Learned estimates of DFT results for possibly hypothetical materials (not first-principles results)

According to ML-DFT-r2SCAN, crystalline ScCa in contact with amorphous ZrO2, interfacial oxygen 2 nm⁻² (remark: a learned potential made the glass) has an unrelaxed work of adhesion of 4.5 J/m². According to ML-DFT-r2SCAN, Mg3Ir in contact with amorphous HfSiO4, interfacial oxygen 7 nm⁻² (remark: a learned potential made the glass) has an unrelaxed work of adhesion of 2.4 J/m². According to ML-DFT-r2SCAN, crystalline Be3TaN4 in contact with amorphous ZrO2, interfacial oxygen 4.5 nm⁻² (remark: a learned potential made the glass) has an unrelaxed work of adhesion of 4.1 J/m². According to ML-DFT-r2SCAN, crystalline AgNbN2 in contact with amorphous Al2O3 (remark: a learned potential made the glass) has an unrelaxed work of adhesion of 1.5 J/m².